Surrogate-model predictions

Task: estimate the surrogate HSE06 result for a complex of Y occupying one Si site and the Y-on-Si substitution at nearest-neighbour separation in α-quartz SiO2.
Answer: binding energy of the neutral pair 1.27 eV

Q: What does estimated HSE06 give for Mg on the Si sublattice paired with Ta substituting for Si at nearest-neighbour distance in 4H-SiC?
A: The binding energy for E_F pinned at the valence band's top is 0.04 eV.

Task: estimate the estimated HSE06 result for the Re_In-Si_In pair in bixbyite In2O3.
Answer: energy released by the reaction Re_In(+2) + Si_In(+1) → Re_In–Si_In(+3) -0.08 eV

Q: What does ML-predicted HSE06 give for a single Li interstitial adjacent to the Ga interstitial in beta-Ga2O3?
A: The neutral binding energy is -0.02 eV.

Q: What does ML-r2SCAN give for the +2 state of Au on interstitial sites in ZrO2 (monoclinic)?
A: The kinetic barrier to long-range diffusion is 3.16 eV.

Q: What does ML-predicted HSE06 hybrid DFT give for a pair made of indium on the zinc site and vanadium in an interstitial position in InGaZnO4 (indium gallium zinc oxide) (P2/m) (an ordered alloy)?
A: The E_bind (EF = Ev + Eg/2, energy released on pairing) is -1.1 eV.

Task: estimate the ML-estimated HSE06 result for Ni atom at an interstitial site [0] in SiGe (F-43m) (ordered zinc-blende).
Answer: migration enthalpy 0.46 eV

Task: estimate the ML-HSE06 result for Sn on Hf's site next to interstitial Co in ferroelectric orthorhombic HfO2.
Answer: association energy for Sn_Hf(0) + Co_i(0) → Sn_Hf–Co_i(0) 0.33 eV

Q: What does surrogate HSE06 give for Si replacing an In atom beside As replacing an In atom in ZB InP (remark: shallow levels aren't counted)?
A: The E(+3/+2) − E_VBM is 0.31 eV.

Q: What does surrogate HSE06 give for a nearest-neighbor pair of an yttrium atom occupying a gallium site and substitutional tin on the gallium sublattice in zinc-blende GaAs?
A: The binding energy with the Fermi level at the conduction band's bottom is -0.01 eV.

Q: What does estimated HSE06 give for La on Ga's site next to Te on N's site in wurtzite GaN?
A: The binding energy associated with La_Ga(+1) + Te_N(+2) → La_Ga–Te_N(+3) is 0.41 eV.

Task: estimate the surrogate r2SCAN result for Y_Zn bound to a nearest-neighbour Zn vacancy carrying total charge -1 in ZnO (wurtzite).
Answer: hopping barrier for long-range diffusion 1.28 eV

Task: estimate the estimated HSE06 result for substitutional Na on the La sublattice paired with an extra, interstitial H atom in hexagonal La2O3.
Answer: energy gain upon Na_La(-2) + H_i(+1) → Na_La–H_i(-1) 0.71 eV

Q: What does ML-estimated HSE06 give for a nearest-neighbor pair of interstitial Fe and Mn replacing a Si atom in hafnon (HfSiO4) (remark: shallow levels aren't counted)?
A: The transition level above valence band (+4/+3) is 0.4 eV.

Task: estimate the surrogate hybrid DFT (HSE06) result for an interstitial vanadium atom next to substitutional Bi in Si.
Answer: pair binding energy (Fermi energy at the conduction band edge, energy released on pairing) 0.55 eV

Task: estimate the ML-HSE06 result for Cl substituting for S and the Sc_W substitutional defect on neighbouring sites in 2H-WS2 (P63/mmc).
Answer: pair binding energy (Cl_S(+1) + Sc_W(-2) → Cl_S–Sc_W(-1)) 1.56 eV

Task: estimate the ML-predicted HSE06 result for the Ga_O-Si_La pair in rhombohedral LaAlO3 (R-3c) (remark: shallow levels aren't counted).
Answer: -1/-2 charge-state transition energy above the VBM 4.87 eV

Q: What does ML-HSE06 give for a hydrogen atom at an interstitial site beside beryllium in place of one titanium atom in anatase TiO2?
A: The charge-conserving binding energy for Be_Ti(-2) + H_i(+1) → Be_Ti–H_i(-1) is 0.67 eV.

Q: What does estimated HSE06 give for the B_Zn-C_i complex in zinc-blende ZnS?
A: The complex binding energy, B_Zn(+1) + C_i(+1) → B_Zn–C_i(+2) is 0.82 eV.

Q: What does estimated HSE06 give for a nearest-neighbor pair of an extra, interstitial hydrogen atom and phosphorus in place of one nitrogen atom in wurtzite AlN (remark: shallow levels aren't counted)?
A: The ε(+1/-1) − E_V is 3.41 eV.

Q: What does surrogate HSE06 give for Au migration by the interstitial mechanism in ZnTe (F-43m) (zinc-blende, charge +1)?
A: The migration barrier is 0.38 eV.

Q: What does surrogate HSE06 give for Ta on the Al sublattice adjacent to Se at a site normally held by O in α-Al2O3 (remark: shallow levels aren't counted)?
A: The energy of the +3/+2 transition above the valence band top is 0.85 eV.

Task: estimate the estimated HSE06 result for a complex of the N_As substitutional defect and a single Al vacancy at nearest-neighbour separation in zinc-blende AlAs.
Answer: binding energy at E_F = the conduction band's bottom 0.44 eV

Task: estimate the ML-predicted HSE06 result for a nearest-neighbor pair of a Li atom at an interstitial site and a V_O vacancy in rutile SnO2 (remark: shallow levels aren't counted).
Answer: energy of the +3/+1 transition above the valence band top 1.97 eV